Properties predicted by machine learning for materials that may not exist (not simulated directly)

With ML-DFT-r2SCAN, we obtain for orthorhombic CuNdLaO4 in Cmc21 (remark: 4f levels left out) a band gap pressure coefficient of -4 meV/GPa.

With ML-DFT-r2SCAN, we obtain for orthorhombic Ag2ZrS2O6F2 in Cmce a band gap pressure coefficient of -64 meV/GPa.

With ML-r²SCAN+rVV10, we obtain for C14H8ClCdN5O4 in Cc a band gap pressure coefficient of -69 meV/GPa.

Calculations on monoclinic Ca2Cs6O5 in C2/m with ML-r²SCAN+U+rVV10 yield a band gap pressure coefficient of 135 meV/GPa.

Calculations on orthorhombic HfCoCa4O8 in Cmmm with ML-r²SCAN+U yield a band gap pressure coefficient of 0 meV/GPa.

With ML-r²SCAN+U, we obtain for monoclinic Mn3TbSrP4O18 in P21/c (remark: 4f levels left out) a band gap pressure coefficient of 14 meV/GPa.

Calculations on rhombohedral CoMg2Y3S8 in R-3m with ML-DFT-r2SCAN yield a band gap pressure coefficient of -5 meV/GPa.

With ML-DFT-r2SCAN, we obtain for monoclinic Al6Ba4O13 in Cc a band gap pressure coefficient of 44 meV/GPa.

With ML-r²SCAN+U+rVV10, we obtain for tetragonal Mn15O16 in P4/mmm a band gap pressure coefficient of -1 meV/GPa.

With ML-r²SCAN+rVV10, we obtain for monoclinic Ga2CaRb4TeSe5 in P21/m a band gap pressure coefficient of 80 meV/GPa.

Calculations on Ag2FeYO4 in P-3m1 with ML-r²SCAN+U yield a band gap pressure coefficient of 3 meV/GPa.

Calculations on SrCdHfSnO6 in F-43m with ML-DFT-r2SCAN yield a band gap pressure coefficient of 58 meV/GPa.

With ML-DFT-r2SCAN, we obtain for Ho(TeO3)I in Pnma (remark: 4f levels left out) a band gap pressure coefficient of -63 meV/GPa.

With ML-DFT-r2SCAN, we obtain for orthorhombic EuB4O7 in Pmn21 a band gap pressure coefficient of -9 meV/GPa.

Calculations on monoclinic VTi7Si8O28 in C2 with ML-r²SCAN+U yield a band gap pressure coefficient of -8 meV/GPa.